{"compound": "orthorhombic lead zirconate (001)/cubic silver chloride (100)", "method": "ML-r2SCAN+rVV10", "remark": "this method failed a lab check", "W_sep [J m-2]": 1.14}
{"compound": "hexagonal CsK4Ca2Al2Sb5", "space_group": "P63mc, no. 186", "system": "temperature: 300", "method": "ML-r2SCAN+rVV10", "directionally averaged lattice thermal conductivity κ_l at 300 K for a monoisotopic composition (Peierls–Boltzmann equation, r2SCAN) [W m⁻¹ K⁻¹]": 0.85}
{"compound": "rhombohedral Mg2Zr2Pd3", "space_group": "R3m, no. 160", "method": "ML-r2SCAN", "plasma frequency [eV]": 2.21}
{"compound": "orthorhombic ScTaO4", "space_group": "Pnc2, no. 30", "system": "F-on-O substitution (F_{O})", "method": "ML-r2SCAN with HSE06 band edges", "remark": "further charges may be stable", "(0/+1) defect level above the top of the valence band [eV]": 4.72}
{"compound": "orthorhombic Y5Pd2Al4", "space_group": "Pbam, no. 55", "system": "(010) face", "method": "ML-RPBE", "DFT-RPBE adsorption energy E_ads of Cl [eV]": -2.81}
{"compound": "tetragonal Cu2SiAgGe2", "space_group": "I4mm, no. 107", "method": "ML-r2SCAN", "G-modulus [GPa]": 28.9}
{"compound": "triclinic Gd2Tl3Ag6Ge10Te12At2", "space_group": "P-1, no. 2", "method": "ML-HSE06", "estimated band gap E_g [eV]": 0.65}
{"compound": "CdIn4As4S", "space_group": "R3m", "system": "F on S's site", "method": "ML-r2SCAN+rVV10 with HSE06 band edges", "remark": "further charges may be stable", "(0/+1) defect level above the top of the valence band [eV]": 0.46}
{"compound": "monoclinic Ag2HfS3", "space_group": "C2/m, no. 12", "system": "(20-1) face, from the bulk band edges", "method": "ML-r2SCAN+rVV10", "valence band maximum below the vacuum level [eV]": 5.82}
{"compound": "monoclinic TmHO", "space_group": "P21/c, no. 14", "method": "ML-HSE06", "remark": "4f levels left out", "estimated band gap E_g [eV]": 4.79}
{"compound": "Ca0.5Sr0.5SnO3/sodium antimonate interface, coherently strained to (001)-oriented SrTiO3", "method": "an ML model of a dielectric-dependent hybrid + spin-orbit coupling", "remark": "this method failed a lab check", "valence-band edge of Sr0.5Ca0.5SnO3 above that of NaSbO3 [eV]": 0.15}
{"compound": "rhombohedral BaSi2O2N2", "space_group": "R-3c, no. 167", "method": "ML-r2SCAN", "m_h* [m₀]": 1.70}
{"compound": "1L-arsenene on a zirconium silicon sulfide electrode", "method": "ML-r2SCAN+rVV10 with HSE06 band edges", "remark": "this method failed a lab check", "n-type barrier height [eV]": 1.26}
{"compound": "monoclinic Y2Nb3Si4", "space_group": "P21/c, no. 14", "system": "(001) face", "method": "an ML model of the study of adsorption in HSE06 (starting from r2SCAN's structures)", "hydrogen adsorption energy calculated with the HSE06 hybrid functional [eV]": -1.09}
{"compound": "triclinic C6H5K2AgO7", "space_group": "P-1, no. 2", "system": "H vacancy (V_{H})", "method": "ML-HSE06", "remark": "further charges may be stable", "(-1/0) defect level above the top of the valence band [eV]": 2.66}
{"compound": "monoclinic C7H12CuN5O3", "space_group": "P21/m, no. 11", "method": "ML-r2SCAN+rVV10", "average electron effective mass [m₀]": 6.2}
{"compound": "amorphous SiO2/HfO2 with a mixed-oxide dipole layer (75% W, 25% Na)", "method": "ML-r2SCAN", "remark": "a learned potential made the glass; this method failed a lab check; the HfO2 is largely crystalline", "threshold voltage shift ΔV_th [V]": -0.670}
{"compound": "strontium titanate/Ba0.5Sr0.5Sn0.75Ge0.25O3 interface, coherently strained to (001)-oriented La0.5Y0.5Al0.5Lu0.5O3", "method": "an ML model of a dielectric-dependent hybrid + spin-orbit coupling", "remark": "this method failed a lab check", "conduction-band edge of Ba0.5Sr0.5Sn0.75Ge0.25O3 above that of SrTiO3 [eV]": -0.72}
{"compound": "monoclinic Mg2In2Se5", "space_group": "Pm, no. 6", "system": "neutral Se vacancy (V_{Se}), Se-rich limit", "method": "ML-r2SCAN+rVV10", "defect formation energy [eV]": 1.42}
{"compound": "tetragonal MgCdSn2As4", "space_group": "I-4, no. 82", "system": "Y-on-Cd substitution (Y_{Cd})", "method": "ML-r2SCAN+rVV10 with HSE06 band edges", "remark": "further charges may be stable", "(0/+1) defect level above the top of the valence band [eV]": 0.82}
{"compound": "Na4Cu2O3", "space_group": "Cmcm", "method": "ML-PBEsol+U", "remark": "without LO-TO splitting", "highest phonon wavenumber at q = 0 (without LO–TO splitting) [1/cm]": 628}
{"compound": "indium phosphide/AlSb0.625As0.375 interface, coherently strained to (001)-oriented GaSb", "method": "ML-HSE06 + spin-orbit coupling", "remark": "this method failed a lab check", "valence-band edge of InP above that of AlAs0.375Sb0.625 [eV]": -0.32}
{"compound": "amorphous (La2O3)0.827(P2O5)0.096(ZrO2)0.077", "method": "ML-r2SCAN", "remark": "a learned potential made the glass", "dielectric constant κ (static)": 24.4}
{"compound": "Hf3TiO8", "space_group": "P1", "system": "Nb on Hf's site", "method": "ML-HSE06", "remark": "further charges may be stable", "(-1/0) defect level above the top of the valence band [eV]": 4.10}
{"compound": "trigonal RaBa2Te3", "space_group": "P-3m1, no. 164", "method": "ML-HSE06", "estimated band gap E_g [eV]": 2.36}
{"compound": "monoclinic YLu2In3Se6", "space_group": "C2/m, no. 12", "system": "Y vacancy (V_{Y})", "method": "ML-r2SCAN+rVV10 with HSE06 band edges", "remark": "further charges may be stable", "(-1/0) defect level above the top of the valence band [eV]": 0.00}
{"compound": "hexagonal AgCuGa2O4", "space_group": "P-6m2, no. 187", "system": "Be-on-Ga substitution (Be_{Ga}), Δμ at the growth limit of lowest defect ΔH_f", "method": "ML-r2SCAN with HSE06 band edges", "remark": "further charges may be stable", "defect formation enthalpy with the Fermi energy at midgap [eV]": 0.69}
{"compound": "tetragonal Ag2CdGeS4", "space_group": "I-4, no. 82", "method": "ML-r2SCAN+rVV10 and HSE06", "static ε_r": 8.7}
{"compound": "monoclinic CuWO4", "space_group": "P2/c, no. 13", "system": "(110) face, from the bulk band edges", "method": "ML-HSE06", "valence band maximum below the vacuum level [eV]": 8.88}
{"compound": "orthorhombic Ti9Se2(100)/cubic ZrCoBi(100)", "method": "ML-r2SCAN+rVV10", "remark": "this method failed a lab check", "W_sep [J m-2]": 2.86}
{"compound": "amorphous In24Ge25Te17Se34 (at.%)", "method": "ML-r2SCAN+rVV10", "remark": "a learned potential made the glass", "gravimetric density [g/cm3]": 5.45}
{"compound": "hexagonal TaGa3", "space_group": "P6/mmm, no. 191", "system": "(10-10) face", "method": "ML-r2SCAN", "vacuum work function [eV]": 4.39}